Estimates, from a fitted model

Columns: ML-estimated average volume per atom [Å³]; ML-estimated bulk modulus [GPa]; ML-estimated formation enthalpy [eV/atom]
NaC10 = 10.07, 100, 0.02
Pb0.1Mn0.9Ga2Se4 = 25.1, 42, -0.77
KInSO4Cl = 17.87, 25, -1.8
KBaP = 33.9, 27, -0.9
YZr2H2O6 = 11.07, 130, -3.1
Sc0.72Al0.28N (Fm-3m) = 10.47, 210, -2.0
K3DySi3H2O10 (Pnma) = 13.95, 52, -2.8
AgEr3Pd2O8F2 = 12.50, 150, -2.4
Rb2Ni2(SO4)3 = 13.46, 46, -1.7
SnH7WBr3O7 = 14.15, 18, -1.2
BaCaTiO4 = 15.31, 90, -3.4
K4LaTb = 59.1, 6.9, 0.08
H5TlO4 = 9.44, 38, -0.9
F6Na2Ru = 13.41, 38, -2.5
Na2PO3F = 12.81, 48, -2.7
Ni6Pr5Sn9 = 21.5, 90, -0.66